Estimated by a model fitted to DFT

4H-SiC, single C atom replacing Si adjacent to K on the C sublattice; estimated HSE06; binding energy at E_F = the conduction band's bottom 1.94 eV
h-BN (P63/mmc), Al_B substitution paired with Ca on the B site; ML-HSE06; equilibrium binding energy at the conduction band's bottom -0.45 eV
crystalline InGaZnO4, with Ga and Zn ordered in rows, Ag_Ga-P_Ga pair; ML-estimated HSE06; energy lowering upon pairing, Ag_Ga(0) + P_Ga(+2) → Ag_Ga–P_Ga(+2) 0.54 eV
rhombohedral LaAlO3, La on the Al sublattice and an interstitial F atom side by side; ML-estimated HSE06; binding energy of the complex formed via La_Al(+1) + F_i(0) → La_Al–F_i(+1) 1.45 eV